- NiSb2(101)/InGaAs2(100) [zincblende (110)] junction: ML-r2SCAN+rVV10 (remark: this method failed a lab check) work of separation (WoS) 0.87 J/m²
- InAs in I41md, V_As^{0}, at the As-rich extreme: ML-DFT (r2SCAN) energy of formation 2.23 eV
- chalcopyrite ZnSiSb2(110): ML-DFT (r2SCAN) r²SCAN ΔE_ads(O) -0.36 eV
- Hf6WN2 in P-31m: ML-DFT (PBEsol) predicted band gap E_g 0.00 eV
- Sr3NbAs3O(011) in Pnma, from the bulk band edges: ML-hybrid DFT (HSE06) E_vac − E_VBM 4.04 eV
- Al0.3125Ga0.6875As0.5P0.5–GaSb0.1875As0.8125 heterointerface, strained to AlP (001): ML-HSE06 with spin–orbit coupling (remark: this method failed a lab check) valence-band edge of Al0.3125Ga0.6875As0.5P0.5 above that of GaAs0.8125Sb0.1875 -0.85 eV
- film of AgAlTe2(103) on CuInS2(103): ML-r2SCAN+rVV10 with HSE06 band edges valence-band edge of AgAlTe2 above that of CuInS2 0.09 eV
- Ca2ZnMoO6 in C2/m, V_O^{0}, at the O-rich extreme: ML-DFT (r2SCAN) energy of formation 4.56 eV
- Rh(111)/scheelite-structured BaWO4(001) interface: ML-r2SCAN+rVV10 (remark: this method failed a lab check) interfacial cleavage energy 0.82 J/m²
- crystalline AlNbC2 gate on amorphous HfO2, with 7 interfacial O atoms per nm²: ML-DFT (r2SCAN) (remark: a learned potential made the glass) unrelaxed interfacial separation energy per unit area 3.22 J/m²
- LaCuO3(01-12)/AlP(110): ML-r2SCAN+rVV10 with HSE06 band edges (remark: this method failed a lab check) n-type SBH 1.07 eV
- largely disordered LuRu on amorphous HfO2 with 7 O/nm² between them: ML-DFT (r2SCAN) (remark: a learned potential made the glass; this method failed a lab check) effective work function (EWF) 3.77 eV
- bilayer PdSeS: ML-r2SCAN+rVV10 (remark: this method failed a lab check) reversible work of separation per unit interface area 0.413 J/m²
- AlF3 in Fd-3m: ML-DFT (r2SCAN) ε_inf 1.86
- Tm2RuAl in P4/mmm, (201) surface: ML-DFT (r2SCAN) workfunction 3.37 eV
- ScTi3Be3Re in Fm-3m, (221) surface: ML-DFT (r2SCAN) workfunction 3.65 eV